Formula; Space group; Theory; Result
Sc3InS6; C2/c; ML-r²SCAN; electronic contribution to the dielectric constant from r2SCAN 7.45
Pb₂Mn₆BaI₁₈; P3, No. 143; ML-r²SCAN+U+rVV10 and HSE06; high-frequency dielectric constant ε_∞ 4.74
VSn₆La₁₇O₃₆; P1, No. 1; ML-r²SCAN; electronic contribution to the dielectric constant from r2SCAN 4.37
Fe₂SrO₄; R3̄m, No. 166; ML-r²SCAN and r²SCAN+rVV10; high-frequency dielectric constant ε_∞ 4.45
Ca₅OS₄; I4, No. 79; ML-HSE06; high-frequency dielectric constant ε_∞ 4.29
BaAgYAs₂; P2/m, No. 10; ML-r²SCAN; electronic contribution to the dielectric constant from r2SCAN 12.1
ZnNiPtO4; Imma; ML-r²SCAN+U and HSE06; high-frequency dielectric constant ε_∞ 5.08
MnSrSi₃O₉; P6̄c2, No. 188; ML-HSE06; high-frequency dielectric constant ε_∞ 3.18
YBe2Ge8N11; Pm; ML-r²SCAN; high-frequency dielectric constant ε_∞ 5.84
Sc₂SrO₄; Fd3̄m, No. 227; ML-r²SCAN; high-frequency dielectric constant ε_∞ 3.87
PbP₂O₆; C2/m, No. 12; ML-HSE06; high-frequency dielectric constant ε_∞ 2.99
AlSc₂N₃; Imm2, No. 44; ML-r²SCAN; high-frequency dielectric constant ε_∞ 7.16
Lu2CaSiO6; P21/c; ML-HSE06; high-frequency dielectric constant ε_∞ 3.61
ZnSnSe3; C2/m; ML-HSE06; high-frequency dielectric constant ε_∞ 7.39
ordered Sr₀.₅Ca₀.₅SiO₃; C2/c, No. 15; ML-HSE06; high-frequency dielectric constant ε_∞ 2.71
α-Mo₃Gd₂O₁₂; -; ML-HSE06, on the structure from r²SCAN+U+rVV10; high-frequency dielectric constant ε_∞ 3.98
BaBr2·H2O; Pnma; ML-r²SCAN; high-frequency dielectric constant ε_∞ 3.12
Cr₂ScRbO₈; C2/m, No. 12; ML-r²SCAN; high-frequency dielectric constant ε_∞ 3.24
CrHgCd₂O₆; P1̄, No. 2; ML-r²SCAN and r²SCAN+rVV10; high-frequency dielectric constant ε_∞ 4.57
BiLa₃O₆; Ia3̄, No. 206; ML-r²SCAN; high-frequency dielectric constant ε_∞ 4.64
Ba₂NCl; R3̄m, No. 166; ML-r²SCAN; high-frequency dielectric constant ε_∞ 4.78
Zn₂Sc₂NiO₆; I4/mmm, No. 139; ML-r²SCAN and HSE06; high-frequency dielectric constant ε_∞ 4.20
NiSb₂O₄; I4₁/amd, No. 141; ML-r²SCAN+U and HSE06; high-frequency dielectric constant ε_∞ 4.53
AgCdSiO₃F; P6̄c2, No. 188; ML-r²SCAN; high-frequency dielectric constant ε_∞ 3.18
Co₄Zn₃O₉; R3m, No. 160; ML-r²SCAN; electronic contribution to the dielectric constant from r2SCAN 6.86
AlGa₂ZnON₃; P6₃mc, No. 186; ML-r²SCAN; electronic contribution to the dielectric constant from r2SCAN 4.85
Cu2CdGeS4; I-42m; ML-r²SCANh; high-frequency dielectric constant ε_∞ 7.06
SiW₂Se₂S₄; R3m, No. 160; ML-PBEsol+U; high-frequency dielectric constant ε_∞ 9.9
K3LiNp2S6; C2/m; ML-r²SCAN and r²SCAN+rVV10; high-frequency dielectric constant ε_∞ 4.88
Al₁₂O₁₇; Cmcm, No. 63; ML-r²SCAN; electronic contribution to the dielectric constant from r2SCAN 3.10
Cr₄FeLiO₈; I4̄2d, No. 122; ML-HSE06; high-frequency dielectric constant ε_∞ 4.59
Pt₃Se₂S₈; P3̄m1, No. 164; ML-HSE06; high-frequency dielectric constant ε_∞ 7.52